Estimates, from a fitted model

Columns: ML-estimated band gap [electron volts]; ML-estimated atomic volume [Å³]; ML-estimated high-frequency dielectric constant; ML-estimated bulk modulus [GPa]; ML-estimated heat of formation [eV/atom]
CoCl3 is 2.27 21.5 4.4 23 -0.87
Sr2Sb2Se3S2 is 1.45 27.6 10 37 -1.18
BaZnSe2O6 is 4.66 16.35 3.1 37 -1.73
BaTiN2 is 1.64 16.19 7.0 100 -1.48
Rb2IrSe3 is 1.11 29.4 5.7 28 -0.84
Li2CdGeSe4 is 2.20 24.3 5.4 41 -0.86
Ce2Te2.85S0.15 is 1.08 32.8 10 51 -1.75
SrZnMoSeO7 is 4.05 14.75 3.4 43 -2.01
Rb2AgPdI7 is 0.96 39.5 7.6 14 -0.75
Ca3B2As4 is 1.37 22.4 8 47 -0.72
Mo0.7W0.3Se2 [P6_3/mmc, no. 194] is 1.53 20.1 13 47 -0.75
Mg2Na2S3O12 is 7.86 11.60 2.4 57 -2.16
Cu4GeSe4 is 1.08 19.89 11 62 -0.27
NiSbSBr2 is 1.38 24.5 7.0 27 -0.53
Cs2NaHoBr6 is 5.52 35.9 2.9 17 -2.17
LiZnP0.8As0.2 is 1.91 16.23 9 63 -0.66
Te3Se4 is 1.09 29.0 15 18 -0.03
Zn3AsN is 0.83 14.75 12 100 -0.17
Eu3Ge4Se11S2As3 is 1.75 26.3 7.7 32 -0.83
La3PS5I2 [Cc] is 2.75 27.8 5.7 40 -1.79
K2CaSi2S6 is 3.80 24.9 4.0 25 -1.44
Ga2SnPbSe6 is 1.69 27.1 7.9 31 -0.59
RbAuF3 [C2/m, no. 12] is 1.94 18.41 4.5 32 -1.81
KAl0.8In0.2Se2 is 2.95 28.6 4.2 22 -1.29